Predictions of a model fitted to DFT for possibly hypothetical materials:

InRhCr2O6 (space group R3)
functional: ML-r2SCAN+U shifted to the HSE06 gap
refractive index extrapolated to infinite wavelength: 2.36

C14F14N4S2 (space group P21/c)
functional: ML-r2SCAN+rVV10 shifted to the HSE06 gap
refractive index extrapolated to infinite wavelength: 1.84

SrCaBiTaO6 (space group P-1)
functional: ML-r2SCAN shifted to the HSE06 gap
refractive index extrapolated to infinite wavelength: 2.15

Na3CaH5 (space group P32)
functional: ML-r2SCAN shifted to the HSE06 gap
refractive index extrapolated to infinite wavelength: 1.72

Pm4AlSbCl12 (space group P4/mmm)
functional: ML-r2SCAN+rVV10 shifted to the HSE06 gap
refractive index extrapolated to infinite wavelength: 2.06

RbNaTlSb (space group R3m)
functional: ML-r2SCAN+rVV10 shifted to the HSE06 gap
refractive index extrapolated to infinite wavelength: 3.23

Li2CMo3O8 (space group P63mc)
functional: ML-r2SCAN+U shifted to the HSE06 gap
refractive index extrapolated to infinite wavelength: 2.32

CdB2SeS3 (space group P1)
functional: ML-r2SCAN shifted to the HSE06 gap
refractive index extrapolated to infinite wavelength: 2.46